Machine-learning estimates, not calculations

At the surrogate HSE06 level, a vanadium interstitial neighboring Re substituting for B in c-BN shows a pairing energy (energy released on pairing) for (Re_B-vanadiumᵢ)⁺⁴ formed from Re_B⁺² + vanadiumᵢ⁺² of -1.74 eV.
According to surrogate HSE06, the Zr_Ga–Nb_Ga pair in cubic GaAs has a pairing energy (energy released on pairing) for (Nb_Ga-Zr_Ga)⁺³ formed from Nb_Ga⁺² + Zr_Ga⁺¹ of -0.51 eV.
According to ML-HSE06, Sr on Zr's site next to W on Zr's site in monoclinic ZrO2 (space group P21/c) has a pairing energy (energy released on pairing) for E_F at the CBM of -0.23 eV.
According to surrogate r2SCAN, interstitial vanadium diffusion in rutile TiO₂ (space group P4₂/mnm, tetragonal) (q=+2) has a migration barrier of 1.52 eV.
According to ML-estimated HSE06, the Oᵢ–B_Hf pair in baddeleyite-type HfO₂ (remark: shallow levels aren't counted) has an acceptor ionization energy (−1/0) of 1.66 eV.
According to ML-estimated HSE06, the N_Si–Ga_Ge pair in zinc-blende SiGe (chemically ordered alloy) has a pairing energy (energy released on pairing) for (Ga_Ge-N_Si)⁻¹ formed from Ga_Ge⁻¹ + N_Si⁰ of 0.45 eV.
At the surrogate HSE06 level, the Nb_Al–As_N pair in wurtzite AlN (space group P6₃mc, hexagonal) shows a pairing energy (energy released on pairing) for (As_N-Nb_Al)⁺⁴ formed from As_N⁺² + Nb_Al⁺² of -1.08 eV.
According to estimated HSE06, the Hᵢ–Ti_La pair in hexagonal La₂O₃ (remark: shallow levels aren't counted) has a (0/+2) defect level below the bottom of the conduction band of 2.06 eV.